compound, theory, remark, formation energy [eV atom⁻¹]
a-Si0.5Al0.28Mg0.22O1.64, ML-r²SCAN, a learned potential made the glass, -3.0
a-Si0.85Sc0.15O1.925, ML-r²SCAN, a learned potential made the glass, -3.0
a-As34Sb11Se9Te46, ML-r2SCAN+D3, a learned potential made the glass, 0.1
a-As13Ge10Se46Te31, ML-r2SCAN+D3, a learned potential made the glass, 0.0